Approximate values from a learned model for materials that may not exist (not first-principles results):

## SiYZn3 in I4mm, no. 107
ML-r2SCAN results
sunlight absorbed by an opaque piece: 43 %

## BaCu3Rh2 in Cmcm, no. 63
ML-r2SCAN results
sunlight absorbed by an opaque piece: 41 %

## Bi2GeY in R-3m, no. 166
ML-r2SCAN results
sunlight absorbed by an opaque piece: 29 %

## GeRh6Ti5 in C2/m, no. 12
ML-r2SCAN results
sunlight absorbed by an opaque piece: 43 %

## Hf3N2O4Sc2Y in Cm, no. 8
ML-r2SCAN results
sunlight absorbed by an opaque piece: 47 %

## Au6Ga5Zn in Cmmm, no. 65
ML-r2SCAN results
sunlight absorbed by an opaque piece: 17 %

## Hf4AgZn in P4/mmm
ML-r2SCAN results
sunlight absorbed by an opaque piece: 45 %

## Ho2Mg4NiZn3 in P-4m2, no. 115
ML-r2SCAN results
sunlight absorbed by an opaque piece: 30 %

## AlGa4La3Zn in Amm2, no. 38
ML-r2SCAN results
sunlight absorbed by an opaque piece: 42 %

## Hf5N7W2 in Cmmm, no. 65
ML-r2SCAN results
sunlight absorbed by an opaque piece: 34 %

## Co14RbSn2 in P4/mmm, no. 123
ML-r2SCAN results
sunlight absorbed by an opaque piece: 36 %

## Ca2ZnAu2 in Immm
ML-r2SCAN results
sunlight absorbed by an opaque piece: 28 %

## Zr4HgN2Se in P-6m2
ML-r2SCAN results
sunlight absorbed by an opaque piece: 43 %

## NSc2Zn2Zr in P4132, no. 213
ML-r2SCAN results
sunlight absorbed by an opaque piece: 49 %

## Cu3SiTi2 in P63/mmc, no. 194
ML-r2SCAN results
sunlight absorbed by an opaque piece: 41 %

## Ir15NiTa8Zn8 in I-4m2, no. 119
ML-r2SCAN results
sunlight absorbed by an opaque piece: 46 %

## Mg4OsZn in P4/mmm, no. 123
ML-r2SCAN results
sunlight absorbed by an opaque piece: 39 %

## IrPd10Rh5Si2Ta12 in Pmm2, no. 25
ML-r2SCAN results
sunlight absorbed by an opaque piece: 40 %

## Ga4NiSr in P6/mmm, no. 191
ML-r2SCAN results
sunlight absorbed by an opaque piece: 38 %

## Ba2Bi2Pt2Sn in C2/m, no. 12
ML-r2SCAN results
sunlight absorbed by an opaque piece: 48 %

## Ca5Ni5SbSr2 in P3c1, no. 158
ML-r2SCAN results
sunlight absorbed by an opaque piece: 48 %

## As7Sc2U2 in Fd-3m, no. 227
ML-r2SCAN results
sunlight absorbed by an opaque piece: 48 %

## Sr2CuIn8 in P4/mmm
ML-r2SCAN results
sunlight absorbed by an opaque piece: 21 %

## Sr3Ni7Ag9Sn4Ir3 in P4mm
ML-r2SCAN results
sunlight absorbed by an opaque piece: 38 %

## NiPt2Sr5Zn2 in Cmcm, no. 63
ML-r2SCAN results
sunlight absorbed by an opaque piece: 45 %

## Y5Co in Amm2
ML-r2SCAN results
sunlight absorbed by an opaque piece: 45 %

## Cr8Rh in I4/mmm, no. 139
ML-r2SCAN results
sunlight absorbed by an opaque piece: 44 %

## Ga3RuZr2 in R-3m, no. 166
ML-r2SCAN results
sunlight absorbed by an opaque piece: 43 %

## As3PS15Y17 in P3m1, no. 156
ML-r2SCAN results
sunlight absorbed by an opaque piece: 51 %

## GeInZr4 in P4/mcc, no. 124
ML-r2SCAN results
sunlight absorbed by an opaque piece: 45 %

## In4Li3Y in R32, no. 155
ML-r2SCAN+rVV10 results
sunlight absorbed by an opaque piece: 35 %

## C3In2Nb5 in R-3m, no. 166
ML-r2SCAN results
sunlight absorbed by an opaque piece: 46 %